A fitted model's guesses for materials that may not exist (not calculations)

We ran ML-r²SCAN+rVV10 on Cd2InAgAu2Se6 (space group Cm) and found that its formation energy per atom is -0.3 eV/atom.